crystal; symmetry; system; theory; remark; result
Bi2CuSbO6; P21/c; N on O's site; ML-r²SCAN with HSE06 band edges; further charges may be stable; (-/0) thermodynamic transition level above the valence band edge 0.76 eV
yttrium tin sulfide (Y3SnS2); Immm, orthorhombic; -; ML-r2SCAN; -; bulk resistivity at room temperature 26.1 micro-ohm cm
C8H8CuN6O4; P2_1/c, monoclinic; -; ML-r²SCAN+rVV10; -; effective hole mass 13.1 m_e
a-Te0.76Al0.17Zn0.07Ox; -; -; ML-r²SCAN+rVV10; a learned potential made the glass; formation energy E_f -1.42 eV/atom
a-Ti0.86Al0.14Ox; -; -; ML-r²SCAN+rVV10; a learned potential made the glass; formation energy E_f -3.29 eV/atom
SrO-terminated cubic perovskite-type SrTiO3 (001)/Sb (0001) interface; -; -; ML-r²SCAN+rVV10 with HSE06 band edges; -; Schottky barrier Φn 2.34 eV
AuAgRaGeS4; C2, monoclinic; (1 1 0) surface; ML-r²SCAN+rVV10; -; ionization energy 4.58 eV
Te2SeO3; Ima2; -; ML-r²SCAN and r²SCAN+rVV10; -; total (electronic + ionic) dielectric constant 19.2
NaSbO3/KTaO3 on BaTi0.5Ge0.5O3(001); -; -; an ML model of a dielectric-dependent hybrid + SOC; this method failed a lab check; valence band step from KTaO3 to NaSbO3 -0.41 eV
Lu5Fe2Sb; I41/amd; (110) surface; ML-r2SCAN; -; work function φ 3.32 eV
Sc0.6La0.4O0.91N0.39–ML WSe2 interface; -; -; ML-r²SCAN with hybrid band edges; "a learned potential made the glass; this method failed a lab check"; conduction band offset (Sc0.6La0.4O0.91N0.39 relative to WSe2) 2.28 eV
CaO (100)/Bi2GeO5 (100) interface; -; -; ML-r²SCAN+rVV10 with HSE06 band edges; -; valence band step from Bi2GeO5 to CaO 0.35 eV
filled skutterudite Ru4PrAs12; -; -; ML-r2SCAN; -; formation energy from the elements -0.54 eV/atom
Al0.5Ga0.5As/In0.375Ga0.625As0.5P0.5 on Ge(110); -; -; ML-HSE06 + SOC; this method failed a lab check; valence band step from In0.375Ga0.625As0.5P0.5 to Al0.5Ga0.5As -0.15 eV
Sn2GaNaCs6F14; C2/c, monoclinic; fluorine-site sulfur; ML-HSE06; further charges may be stable; (0/+) thermodynamic transition level above the valence band edge 1.54 eV
BeB10C4; C2, monoclinic; (1 0 0) surface; ML-r2SCAN; -; ionization energy 4.73 eV
Cr5B3 (001) on CuGaS2 (101); -; -; ML-r²SCAN+rVV10; this method failed a lab check; ideal work of separation 2.92 J/m2
4H-SiC (0001)/TiAl interface; -; -; ML-r²SCAN with HSE06 band edges; this method failed a lab check; Schottky barrier Φn 0.93 eV
sodium copper zirconium sulfide (NaCuZrS3); Cmcm, orthorhombic; copper-site niobium; ML-HSE06; further charges may be stable; (0/+) thermodynamic transition level above the valence band edge 1.18 eV
Tm2Rh3Te5; C2/c; (001) surface; ML-r2SCAN; -; COOH adsorption energy using the regularized-restored SCAN (r²SCAN) functional -1.31 eV
Y3Sc5O12; Ia-3d; neutral O vacancy, O-rich; ML-r2SCAN; -; formation energy E_f 6.65 eV
Rb8As2Te; Pc, monoclinic; (0 1 0) surface; ML-r²SCAN+rVV10; -; ionization energy 1.85 eV
ordered GeSe0.875S0.125; P-1, triclinic; (1 -1 1) surface, from the bulk band edges; ML-HSE06; -; ionization energy 5.38 eV
C9H7NO4Zn; C2/c, monoclinic; -; ML-r²SCAN+rVV10; -; predicted energy band gap 3.65 eV
Au (111) on HfSe3 (001); -; -; ML-r²SCAN+rVV10; this method failed a lab check; ideal work of separation 0.68 J/m2
monolayer PdS2 on Re(0001); -; -; ML-r²SCAN+rVV10; -; unrelaxed work of separation W_sep 3.47 J/m2
CaxSr1−xO (x = 0.6)–4H-SiC interface; -; -; ML-r²SCAN with hybrid band edges; "a learned potential made the glass; this method failed a lab check"; conduction band offset (Ca0.6Sr0.4O1 relative to 4H-SiC) -0.67 eV
WMn4Al intermetallic; F-43m, cubic; (1 1 1) surface; ML-RPBE; -; ΔE_C (RPBE) 1.24 eV
CuAl2-type W2B (101)/Hf (0001) interface; -; -; ML-r²SCAN+rVV10; this method failed a lab check; ideal work of separation 5.06 J/m2
W2SiS6; P-3m1, trigonal; neutral sulfur vacancy, S-rich; ML-r2SCAN; -; formation energy E_f 2.84 eV
HfLa/HfO2 interface; -; -; ML-r2SCAN; a learned potential made the glass; unrelaxed work of separation 2.99 J/m2
NaFeTi3O8; Cm; -; ML-r²SCAN+U; -; predicted energy band gap 2.72 eV